# Machine-learning estimates for materials that may not exist (not calculations)

| Crystal | Symmetry | System | Method | Result |
|---|---|---|---|---|
| HgLaCuTe₃ | Cmcm, #63 | - | ML-r²SCAN+rVV10 shifted to the HSE06 gap | long-wavelength index of refraction 3.23 |
| Fm-3m SrO(100) on F-43m BP(110) | - | - | ML-r²SCAN+rVV10 with HSE06 band edges | CBO (film − the substrate) 3.02 eV |
| Y₂PdAg | P4/mmm, #123 | - | ML-DFT-r2SCAN | bandwidth of hyperbolic dispersion 0.000 eV |
| RbCePtS₄ | P2₁/m, #11 | - | ML-r²SCAN+rVV10 | theoretical density 5.22 g/cc |
| K₅IO₆ | C2/m, #12 | - | ML-r²SCAN shifted to the HSE06 gap | predicted offset of the absorption onset above the band gap 0.830 eV |
| C₈H₄N₂ | Pmn2₁, #31 | - | ML-r²SCAN with spin–orbit coupling | valence-band spin-splitting energy 0.00 meV |
| Y₃S₂Rh | P2/m, #10 | - | ML-DFT-r2SCAN | Debye temperature θD 333 K |
| Ca₄Ti₃SnSi₄O₂₀ | P1̄, #2 | - | ML-DFT-r2SCAN | energy of cohesion 6.36 eV/atom |
| Y₂PaTc₂ | C2/c, #15 | - | ML-DFT-r2SCAN | reflectivity (550 nm) 56.3 % |
| La₂O₂Se | P6₃/mmc, #194 | temp. 300 K | ML-DFT-r2SCAN | 100 × κC/(κP + κC) 1.7 |
| LaCoZr₂N₄ | Cmcm, #63 | - | ML-DFT-r2SCAN | cohesive energy with SOC 6.32 eV/atom |
| Sr2SiSe4 | P21/c | - | ML-DFT-r2SCAN | r2SCAN gap without SOC 2.77 eV |